These calculated values have been blurred a little, so none is exact

crystal, space group, case, method, remark, result
α-quartz SiO2, -, nearest-neighbour pair of substitutional C on the Si site and C occupying one Si site, approximate HSE06, the host may rearrange around C_Si–C_Si(-2); some electrons of C_Si–C_Si(-2) may be the host's own; some electrons of C_Si(-2) may be the host's own; the host may rearrange around C_Si(-2), fixed-charge binding energy (q = -2) 1.85 eV
zinc-blende ZnTe, -, Al on Zn's site next to interstitial H, approximate HSE06, -, fixed-charge binding energy for Al_Zn(+1) + H_i(+1) → Al_Zn–H_i(+2) -0.08 eV
wurtzite GaN, P63mc, complex of a lithium atom occupying a gallium site and substitutional oxygen on the nitrogen sublattice, approximate HSE06, -, charge-neutral pair binding energy 4.05 eV
"In0.5Ga0.5As, with In and Ga in alternate (001) planes (the real alloy is mostly random)", -, nearest-neighbour pair of C at a site normally held by As and Be on the Ga sublattice, approximate HSE06, -, binding energy (positive if they attract) (between neutral defects) -0.35 eV
h-BN, P63/mmc, boron vacancy beside carbon replacing a nitrogen atom, approximate HSE06, C_N–v_B can rearrange into a lower defect; v_B can rearrange into a lower defect, binding energy for C_N(0) + v_B(-1) → C_N–v_B(-1) 1.11 eV
β-Ga2O3, -, Ca on the Ga sublattice and Zr substituting for Ga side by side, approximate HSE06, -, charge-conserving binding energy for Ca_Ga(-1) + Zr_Ga(+1) → Ca_Ga–Zr_Ga(0) 0.68 eV
silicon, -, single In atom replacing Si adjacent to the Bi-on-Si substitution, approximate HSE06, -, binding energy when E_F lies at mid-gap 0.47 eV
Cu2O, Pn-3m, O vacancy beside substitutional N on the O sublattice, approximate HSE06, -, "energy lowering upon pairing, N_O(0) + v_O(0) → N_O–v_O(0) -0.35 eV"
rhombohedral LaAlO3, R-3c, substitutional Si on the Al sublattice beside substitutional Mg on the Al sublattice, approximate HSE06, -, binding energy for Mg_Al(0) + Si_Al(+1) → Mg_Al–Si_Al(+1) 0.19 eV
cubic Y2O3, -, nearest-neighbor pair of substitutional Si on the Y sublattice and Al replacing an Y atom, approximate HSE06, the host may rearrange around Al_Y–Si_Y(+3), binding energy (positive if they attract) (Fermi level at the host's own trapped hole's level) 0.08 eV
"crystalline InGaZnO4, with Ga and Zn ordered in rows", -, nearest-neighbour pair of a vacant In site and Sn at a site normally held by In, approximate HSE06, the host may rearrange around Sn_In–v_In(+1); the host may rearrange around v_In(0), fixed-charge binding energy for Sn_In(+1) + v_In(0) → Sn_In–v_In(+1) 0.33 eV
antiferrodistortive SrTiO3, -, "nearest-neighbor pair of an extra, interstitial hydrogen atom and magnesium on the titanium site", approximate HSE06, "sensitive to the host's soft mode; the perfect host can distort, which the reference lacks; the host may rearrange around Mg_Ti(0)", neutral-state association energy 2.74 eV
monoclinic ZrO2, -, "Ti replacing a Zr atom next to an extra, interstitial O atom", approximate HSE06, the host may rearrange around Ti_Zr–O_i(-3), binding energy (positive if they attract) (Ti_Zr(-1) + O_i(-2) → Ti_Zr–O_i(-3)) -0.56 eV
diamond, -, Be_C substitutional defect and Be on the C sublattice on neighbouring sites, approximate HSE06, -, complex binding energy for total charge +1 3.13 eV
3C-SiC, F-43m, first-neighbour pair formed by Al substituting for Si and a single Si vacancy, approximate HSE06, Al_Si–v_Si(0) can rearrange into a lower defect; Al_Si–v_Si can rearrange into a lower defect; Al_Si(0) may not be converged; v_Si can rearrange into a lower defect, binding energy (positive if they attract) (between neutral defects) 0.19 eV
zinc-blende GaSb, -, Ga on Sb's site next to Zn on Ga's site, approximate HSE06, Ga_Sb(0) may not be converged, association energy for Ga_Sb(0) + Zn_Ga(-1) → Ga_Sb–Zn_Ga(-1) 0.67 eV
"Hf0.5Zr0.5O2 in hafnia's polar orthorhombic form, with Hf and Zr in alternate (001) planes", -, La_Zr-La_Zr complex, approximate HSE06, -, pair binding energy (La_Zr(-1) + La_Zr(-1) → La_Zr–La_Zr(-2)) 0.17 eV
tetragonal rutile SnO2, -, Sb on the Sn sublattice in the first coordination shell of Zn at a site normally held by Sn, approximate HSE06, -, binding energy (positive if they attract) (Sb_Sn(+1) + Zn_Sn(+1) → Sb_Sn–Zn_Sn(+2)) -0.46 eV
rutile GeO2, -, interstitial H and the O vacancy side by side, approximate HSE06, the atom fills the vacancy, binding energy (positive if they attract) (v_O(0) + H_i(+1) → v_O–H_i(+1)) 1.3 eV
alpha-Al2O3, R-3c, 1NN complex of Zr substituting for Al with substitutional C on the O site, approximate HSE06, -, binding energy of the pair in charge state +2 0.16 eV
orthorhombic Si2N2O, -, Al at a site normally held by Si as a nearest neighbour of a single N vacancy, approximate HSE06, Al_Si–v_N can rearrange into a lower defect; v_N can rearrange into a lower defect, energy gain upon Al_Si(-1) + v_N(+1) → Al_Si–v_N(0) 1.56 eV
β-Si3N4, -, nearest-neighbor pair of a silicon atom occupying a nitrogen site and aluminum at a silicon site, approximate HSE06, -, binding energy for all-neutral constituents 3.07 eV
zircon-type ZrSiO4, -, P_Si-Y_Zr pair, approximate HSE06, -, "binding energy, neutral complex from neutral partners 6.21 eV"
zinc-blende ZnSe, -, Al on Zn's site next to Cl on Se's site, approximate HSE06, the host may rearrange around Al_Zn–Cl_Se(0), stabilization energy of the pair in Al_Zn(+1) + Cl_Se(+1) + 2 e⁻ → Al_Zn–Cl_Se(0) 0.02 eV
MgO, Fm-3m, Na_Mg-V_Mg complex, approximate HSE06, -, binding energy associated with Na_Mg(-1) + v_Mg(0) → Na_Mg–v_Mg(-1) 0.38 eV
bixbyite In2O3, -, Mg_In-W_In complex, approximate HSE06, -, binding energy of the +2 complex 1.1 eV
hexagonal La2O3, P-3m1, O_i defect next to the Hf-on-La substitution, approximate HSE06, -, "energy lowering upon pairing, Hf_La(+1) + O_i(-2) → Hf_La–O_i(-1) 0.49 eV"
zinc-blende GaAs, F-43m, Be_Ga substitution beside an As_Ga substitution, approximate HSE06, -, fixed-charge binding energy (q = -1) -0.03 eV
HfO2, Pca21, Ta_Hf-Y_Hf pair, approximate HSE06, -, "complex binding energy, Ta_Hf(+1) + Y_Hf(-1) → Ta_Hf–Y_Hf(0) 0.41 eV"
germanium, -, Al on Ge's site next to P on Ge's site, approximate HSE06, -, complex binding energy with E_F at mid-gap 1 eV
hafnon (HfSiO4), -, F_O-H_i complex, approximate HSE06, the host may rearrange around F_O–H_i(-2); the host may rearrange around F_O(-1), binding energy of the pair in charge state -2 -0.23 eV
bulk 2H-WS2, -, substitutional C on the S sublattice paired with Ta on the W site, approximate HSE06, -, pair binding energy for a Fermi level at the conduction band's bottom -0.95 eV